ML-hybrid DFT (HSE06) gives monoclinic AlCu2Se3 in No. 9 an estimated Eg of 0.0 eV.

ML-r²SCAN+rVV10 predicts that monoclinic Ba6P2Pd in No. 12 has a formation energy per atom of -0.8 eV atom⁻¹.

ML-r²SCAN+rVV10 gives Ti6O(10-10) deposited on strontium sulfide (100), fit 2 (remark: this method failed a lab check) a work of separation per unit area of 1.2 J/m^2.

ML-r²SCAN+rVV10 predicts that monoclinic MgS3SbTl in No. 11 has an estimated Eg of 1.2 eV.

ML-r²SCAN with HSE06 band edges predicts that Cr on Ba's site in Ba2Y2S5 in I4/mmm (remark: further charges may be stable) has a transition level ε(+1/0) measured from the VBM of 1.0 eV.

ML-DFT (r2SCAN) gives crystalline RuPdC2 on amorphous Al2O3 with 4.5 O/nm² between them (remark: a learned potential made the glass; this method failed a lab check) an eWF of 4.8 eV.

ML-hybrid DFT (HSE06) predicts that Cr on Zn's site in Ca5ZnO6 in C2/m (remark: further charges may be stable) has an acceptor ionization energy (0/-1) of 4.8 eV.

ML-r²SCAN with HSE06 band edges predicts that Sc2Pt on F-terminated diamond(001) (remark: this method failed a lab check) has a φBn of 0.4 eV.